# ML estimates for materials that may not exist (not calculations)

Within ML-DFT (r2SCAN), ScTi14Re5OsB18 (space group Pm) is found to have an interband contribution to ε2 at 5 eV of 11.7.

Within ML-DFT (r2SCAN), Ti2ZnAu3 (space group Cm) is found to have a ρλ along the worst axis of 35.9 ×10⁻¹⁶ Ω m².